Values estimated by a neural network for materials that may not exist (not first-principles results):

| Formula | Symmetry | Theory | Result |
|---|---|---|---|
| BaTi2Se5 | P-3m1 | ML-r2SCAN meta-GGA | estimated band gap 0.00 eV |
| Sc4MoN5 | R-3m | ML-r2SCAN meta-GGA | formation energy -1.86 eV per atom |